Machine-learning estimates, not calculations

ML-predicted r2SCAN+rVV10 run on NbAs(001)/Nb5Si3(110) stack finished: ideal work of separation = 5.1 J/m2
ML-predicted r2SCAN+rVV10 run on Li(100)/Ti2Se(100) stack finished: ideal work of separation = 1.7 J/m2
ML-predicted r2SCAN+rVV10 run on Nb2AlC(10-10)/Ta2B(101) stack finished: ideal work of separation = 3.3 J/m2
ML-predicted r2SCAN+rVV10 run on Cu(100)/BaS(100) stack (remark: this method failed a lab check: work of separation) finished: ideal work of separation = 0.9 J/m2
ML-predicted r2SCAN+rVV10 run on I-42d AgInS2(101) on I-4 ZnIn2Te4(100) finished: ideal work of separation = 0.5 J/m2
ML-predicted r2SCAN+rVV10 run on Pm-3m ScF3(110) on Pnnm InS(010) finished: ideal work of separation = 0.8 J/m2
ML-predicted r2SCAN+rVV10 run on Cd(0001) bonded to Zr-terminated ZrB2(0001) (remark: this method has passed no lab check, and failed one on pairs that react) finished: ideal work of separation = 2.8 J/m2
ML-predicted r2SCAN+rVV10 run on CuZn(110) bonded to W-terminated W2B(001) (remark: this method has passed no lab check, and failed one on pairs that react) finished: ideal work of separation = 4 J/m2
ML-predicted r2SCAN+rVV10 run on Cmcm HfTe5(010) on F-43m GaP(111)B (remark: this method failed a lab check: work of separation) finished: ideal work of separation = 0.3 J/m2
ML-predicted r2SCAN+rVV10 run on Cu(001) on BeO(11−20) (wurtzite structure) (remark: this method failed a lab check: a work of adhesion's change between two substrates) finished: ideal work of separation = 0.7 J/m2
ML-predicted r2SCAN+rVV10 run on orthorhombic CsPbBr3(010)/LaOF(001) stack finished: ideal work of separation = 0.7 J/m2
ML-predicted r2SCAN+rVV10 run on I41/a BaMoO4(112) on P63/mmc Li3As(0001) finished: ideal work of separation = 0.6 J/m2
ML-predicted r2SCAN+rVV10 run on MoSi2(101)/Ta(110) stack finished: ideal work of separation = 4.6 J/m2
ML-predicted r2SCAN+rVV10 run on NbAs(001)/rhombohedral Al2O3(0001) stack (remark: this method failed a lab check: work of separation) finished: ideal work of separation = 2 J/m2
ML-predicted r2SCAN+rVV10 run on HgIn(10-14)/TiN(100) stack finished: ideal work of separation = 1 J/m2
ML-predicted r2SCAN+rVV10 run on FeAl6(100)/In(110) stack finished: ideal work of separation = 1.3 J/m2